At the ML-r2SCAN+rVV10 with HSE06 band edges level, Fm-3m ScAs(100) on Fd-3m MgIn2S4(100) (remark: this method failed a lab check) shows an electron barrier of 0.39 eV.

According to ML-r2SCAN+rVV10 with HSE06 band edges, the WP$_{2}$(021) (Cmc2$_{1}$)/Ca$_{4}$Bi$_{2}$O(001) (I4/mmm) interface (remark: this method failed a lab check) has an electron barrier of 1.09 eV.

According to ML-r2SCAN+rVV10 with HSE06 band edges, the NiTe$_{2}$(0001) (P$\bar{3}$m1)/Ga$_{2}$O$_{3}$(0001) (R$\bar{3}$c) interface (remark: this method failed a lab check) has an electron barrier of 2.14 eV.

At the ML-r2SCAN+rVV10 with HSE06 band edges level, the Al(100) (Fm$\bar{3}$m)/Rb$_{2}$S(111) (Fm$\bar{3}$m) interface (remark: this method failed a lab check) shows an electron barrier of 2.40 eV.

According to ML-r2SCAN+rVV10 with HSE06 band edges, the ZrSi(001) (Cmcm)/Cu$_{2}$O(111) (Pn$\bar{3}$m) interface (remark: this method failed a lab check) has an electron barrier of 0.70 eV.

According to ML-r2SCAN+rVV10 with HSE06 band edges, the Pd$_{3}$Sn(100) (Pm$\bar{3}$m)/AlInAs$_{2}$(112) (P$\bar{4}$m2) [zincblende (110)] interface (remark: this method failed a lab check) has an electron barrier of 0.65 eV.

According to ML-r2SCAN+rVV10 with HSE06 band edges, the CrB(010) (Cmcm)/AlP(110) (F$\bar{4}$3m) interface (remark: this method failed a lab check) has an electron barrier of 0.81 eV.

According to ML-r2SCAN+rVV10 with HSE06 band edges, the ScRh$_{3}$(100) (Pm$\bar{3}$m)/MgI$_{2}$(0001) (P$\bar{3}$m1) interface (remark: this method failed a lab check) has an electron barrier of 1.01 eV.